Q: What does ML-DFT (r2SCAN) give for NaAcN2H2 (Cm)?
A: The ion-clamped dielectric constant (r²SCAN) is 4.3.

Task: estimate the ML-HSE06 + spin-orbit coupling result for the In0.4375Al0.5625As0.875P0.125–ZnTe0.3125Se0.6875 heterointerface (substrate: GaAs(001)) (remark: this method failed a lab check).
Answer: hole barrier from In0.4375Al0.5625As0.875P0.125 into ZnSe0.6875Te0.3125 0.2 eV

Task: estimate the ML-r2SCAN with HSE06's shift result for amorphous Si57Sr32K6P5 oxide (remark: a learned potential made the glass; this method failed a lab check).
Answer: estimated E_g (Tauc) 6.3 eV

Q: What does ML-HSE06 + spin-orbit coupling give for GaP0.5Sb0.5/Al0.4375Ga0.5625As0.8125Sb0.1875 on GaAs0.1875P0.8125(001) (remark: this method failed a lab check)?
A: The electron barrier from GaP0.5Sb0.5 into Al0.4375Ga0.5625As0.8125Sb0.1875 is 0.0 eV.

Task: estimate the ML-r2SCAN+U result for NbCrO4 (C2/m) (300 K).
Answer: isotopically pure lattice thermal conductivity 19 W/(m K)

Task: estimate the ML-DFT (r2SCAN) result for a neutral vacant B site in Ti7B12 (Immm) (B-rich conditions).
Answer: energy of formation 2.6 eV

Task: estimate the ML-DFT (r2SCAN) result for TlAuI4O12 (C2).
Answer: bulk elastic modulus 24 GPa

Task: estimate the ML-hybrid DFT (HSE06) result for Ru substituting for Sb in PtTmSb (F-43m) (remark: further charges may be stable; 4f levels left out).
Answer: (0/-) defect level above the top of the valence band 0.1 eV

Task: estimate the ML-DFT (r2SCAN) result for AuPd8MoCr2 (P1).
Answer: bulk elastic modulus 175 GPa

Q: What does ML-DFT (r2SCAN) give for WY2O6 (P212121)?
A: The CBM effective mass is 8 m0.

Q: What does ML-r2SCAN+rVV10 give for ScZn3AgSe5 (P3m1)?
A: The CBM effective mass is 0.7 m0.

Q: What does ML-r2SCAN+rVV10 give for C10H10K2O8S2 (P21/c)?
A: The formation energy from the elements is -0.7 eV atom⁻¹.

Q: What does ML-r2SCAN with hybrid band edges give for a-Y0.9La0.1O1.5 in contact with 4H-SiC (remark: a learned potential made the glass; this method failed a lab check)?
A: The conduction band offset (Y0.9La0.1O1.5 relative to 4H-SiC) is -0.1 eV.

Q: What does ML-r2SCAN+rVV10 give for S0.53Se0.27Sb0.2 glass (remark: a learned potential made the glass)?
A: The dens. is 3.7 g cm⁻³.

Task: estimate the ML-DFT (r2SCAN) result for TiZrPb2O6 (R3m).
Answer: modulus of rigidity (G) 47 GPa

Q: What does ML-r2SCAN+rVV10 give for a film of orthorhombic RuB2 (001) on C15 YRh2 (110) (remark: this method failed a lab check)?
A: The W_sep is 4.2 J/m^2.